Approximate values: calculated results with some random noise added.

Question: For the In-on-Si defect in atomic layer 2 (site 1, next to 4 Si atoms) of the Si/amorphous Ti0.50Si0.50 junction, sample 10, what is the segregation energy from the bulk in approximate r2SCAN (VASP, relaxed, force limit: 0.01, spin orbit: False)? Answer: -0.8 eV.
Note that the approximate r2SCAN (Ansatz, on VASP's structure, k points: 3) segregation energy from the bulk for S for Ge in plane 1 (site 7, with 3 Ti, 2 Ge and 1 Si as neighbours) at a contact of amorphous Ti0.50(Si,Ge)0.50 on Si0.5Ge0.5, wide sample 3 is -2.31 eV.
What does approximate r2SCAN (VASP, relaxed) give for the segregation energy from the bulk of Ga replacing Ge in layer 1 at an amorphous Ti0.33(Si,Ge)0.67 contact to Si0.5Ge0.5 (sample 2, site 3, nearest neighbours: 1 Ti, 2 Ge, 1 Si)? -0.13 eV.
For the segregation energy from the bulk for Sn for Si in plane 5 (site 4, with 4 Si as neighbours) at a contact of amorphous Ti0.33Si0.67 on Si, sample 4, the approximate r2SCAN (VASP, relaxed, force limit: 0.01, spin orbit: False) value is -0.04 eV.
For reference, the approximate r2SCAN (Ansatz, unrelaxed, k points: 2) segregation energy from the bulk for the As-doped a-Ti0.50Si0.50/Si contact (sample 1, dopant on Si site 9 in the film, coordination 6 Ti + 3 Si) is about -0.15 eV.
Our approximate r2SCAN (VASP, relaxed, k points: 4, spin orbit: False) estimate of the segregation energy from the bulk for the antimony interstitial at site 2 (4 Zr and 5 Si neighbours) in an amorphous Zr0.50Si0.50 contact layer on silicon (sample 2) is -0.4 eV.
When the antimony interstitial at site 2 (4 Zr and 5 Si neighbours) in an amorphous Zr0.50Si0.50 contact layer on silicon (sample 2) is treated with approximate r2SCAN (VASP, unrelaxed), the segregation energy from the bulk is about 1.96 eV.
The approximate r2SCAN (VASP, relaxed, spin orbit: False) functional places the segregation energy from the bulk for interstitial In in the amorphous film of an a-Ti0.33(Si,Ge)0.67/Si0.5Ge0.5 contact (site 1, 1 Ge and 4 Si neighbors, sample 3) at -0.73 eV.
Approximate HSE06 with spin–orbit coupling predicts the segregation energy from the bulk for B for Ge in plane 3 (site 2, with 4 Ge as neighbours) at a contact of amorphous Ti0.50Ge0.50 on Ge, sample 1 to be about 0.14 eV.
Approximate HSE06 with spin–orbit coupling puts the segregation energy from the bulk for the P-doped a-Ti0.33Si0.67/Si contact (sample 1, dopant on Si site 12 in the film, coordination 4 Ti + 4 Si) at -0.67 eV.
For the B-for-Si substitution on the amorphous side of the Ti0.33(Si,Ge)0.67/Si0.5Ge0.5 junction (sample 4, site 7, local environment: 4 Ti, 2 Ge, 2 Si), the approximate r2SCAN (VASP, relaxed, k points: 4) segregation energy from the bulk is about -0.23 eV.
Estimated segregation energy from the bulk for B in a void on the film side of the a-Ti0.50(Si,Ge)0.50/Si0.5Ge0.5 interface (sample 4, site 3, coordinated by 1 Ti, 2 Ge and 1 Si) (approximate r2SCAN (Ansatz, unrelaxed)): 0.47 eV.
Based on approximate r2SCAN (Ansatz, on VASP's structure), the segregation energy from the bulk for the In-doped a-Ti0.50Si0.50/Si contact (sample 15, dopant on Si site 4 in the film, coordination 6 Ti + 2 Si) is estimated at about -1.33 eV.
